Estimates, from a fitted model

Each compound, then its ML-estimated stiffness coefficient C13 [GPa]
yttrium oxytelluride: 45
CaCd(RuO₃)₂: 120
TiZn₄: 72
Mg₀.₉₈Cr₀.₀₂O₂H₂: 8
R-3m Sb1.8P0.2Se3: 20
P6₃/mcm Rb₃N: 4.1
Mo₅GeB₂: 190
MnRuO3: 130